Within ML-DFT-r2SCAN, the (0001) surface of In2WN2 (P-6m2) is found to have a work function of 3.67 eV. Within ML-DFT-r2SCAN, cubic KIn7 (Fm-3m) is found to have a predicted band gap of 0.00 eV. Pr2Co2ZnSc (Ibam) was studied in ML-DFT-r2SCAN, where its plasma frequency equals 2.30 eV. Within ML-DFT-r2SCAN, monoclinic SrTl2PbBr2F4 (C2) is found to have a hole mass of 1.49 m_e. Within ML-r2SCAN+rVV10, a-Mg0.5Si0.5O0.249N0.834 (remark: a learned potential made the glass) is found to have a formation energy of -1.57 eV/atom. A Vac_N^{0} center in orthorhombic Ga3AlN4 (Pmn21) (N-rich limit) was studied in ML-DFT-r2SCAN, where its defect formation energy equals 4.56 eV. Within ML-DFT-r2SCAN, cubic Ir7Au (Fm-3m) is found to have a plasma frequency of 8.35 eV. the Be(0001)–MoO2(−101) interface was studied in ML-r2SCAN+rVV10 (remark: this method failed a lab check), where its work of separation equals 1.84 J/m². monoclinic Ba2CuMo2F14(001) surface (C2/c) was studied in ML-r2SCAN+U, where its ionization potential equals 6.68 eV. Within ML-DFT-HSE06, a-Si5Te60Se35 (remark: a learned potential made the glass) is found to have a predicted gap without tail states of 1.37 eV. Within ML-r2SCAN and r2SCAN+rVV10, AlGa7Si4S20 (P21) is found to have a static permittivity of 7.7. Within ML-DFT-HSE06, monoclinic Dy4SeS5 (C2) (remark: 4f levels left out) is found to have a predicted band gap of 1.85 eV. A Ga_i center in tetragonal In2GeSi (I-42d) was studied in an ML model of the study of a defect (r2SCAN, against HSE06's band edges) (remark: further charges may be stable), where its defect's formation energy in mid-gap, under the growth that favours it equals 1.62 eV. Within ML-r2SCAN+rVV10, a-In8Sb22Se70 (remark: a learned potential made the glass) is found to have a Young's modulus of 20.8 GPa. Within ML-DFT-r2SCAN, a Zr_Al center in hexagonal AlN (P63mc) (remark: further charges may be stable) is found to have a transition level above valence band (+1/0) of 4.54 eV. Ba2SiS4 (P21/m) was studied in ML-DD-r2SCANH with spin-orbit coupling, where its predicted band gap equals 4.91 eV. Within ML-HSE06 with spin–orbit coupling, In0.125Ga0.875N/Al0.9375Ga0.0625N on GaN(0001) (remark: this method failed a lab check) is found to have an electron barrier from the first layer into the second of 1.58 eV. K on Ba's site in BaZrN2 (I-42d) was studied in ML-DFT-HSE06 (remark: further charges may be stable), where its transition level above valence band (0/-1) equals 0.22 eV. Within ML-r2SCAN+D4, monoclinic ZnSb2S4 (C2/m) is found to have a predicted band gap of 1.48 eV. Within ML-r2SCAN+rVV10, a-Nb11Sb48Te41 (remark: a learned potential made the glass) is found to have a density of 5.95 g/cm³. amorphous Te39Si38Mg23 oxynitride with 11% N was studied in ML-r2SCAN+rVV10 (remark: a learned potential made the glass), where its Young's modulus equals 68 GPa. Within ML-r2SCAN+rVV10 with HSE06 band edges, Fm-3m HfO2(111) on Pnma MgB4(100) is found to have a valence offset (film less substrate) of -4.59 eV. Within ML-DFT-r2SCAN, orthorhombic ScZrNi2 (Amm2) is found to have a bulk modulus of 124 GPa. Within ML-r2SCAN with HSE06 band edges, YTe on Ga2AsSb(001) (remark: this method failed a lab check) is found to have an electron barrier of 0.03 eV.